Crystal & Functional & Remark & Formation energy [eV/atom] \\
\hline
non-crystalline Ba0.65Si0.29Zn0.06O1.29 & ML-r²SCAN+rVV10 & a learned potential made the glass & -3.08 \\
non-crystalline Pb0.45Nb0.11S0.44 & ML-r²SCAN+rVV10 & a learned potential made the glass & -0.45 \\
non-crystalline La0.7Zr0.16Hf0.14O1.65 & ML-r²SCAN+rVV10 & a learned potential made the glass & -3.72 \\
non-crystalline B0.64Y0.27Si0.09O1.54 & ML-r²SCAN+rVV10 & a learned potential made the glass & -2.97 \\
amorphous Te$_{49}$Au$_{23}$As$_{22}$Sr$_{6}$ & ML-r²SCAN+rVV10 & a learned potential made the glass & -0.14 \\
amorphous Si80Ga14Zr6 oxynitride with 18% N & ML-r²SCAN+rVV10 & a learned potential made the glass & -2.49 \\
amorphous Al39In35Zr26 oxide & ML-r²SCAN+rVV10 & a learned potential made the glass & -2.85 \\
non-crystalline silicon magnesium oxynitride (Mg/(Si+Mg) = 0.08, N/(N+O) = 0.38) & ML-r²SCAN+rVV10 & a learned potential made the glass & -2.14 \\
amorphous Ge30Sb15Se55 & ML-r²SCAN+rVV10 & a learned potential made the glass & -0.15 \\
non-crystalline Si0.88Mg0.12O1.88 & ML-r²SCAN+rVV10 & a learned potential made the glass & -2.96 \\
amorphous Hf37Ge35Al28 oxide & ML-r²SCAN+rVV10 & a learned potential made the glass & -2.85 \\
non-crystalline Co0.49B0.4P0.11 & ML-r2SCAN & a learned potential made the glass & -0.09 \\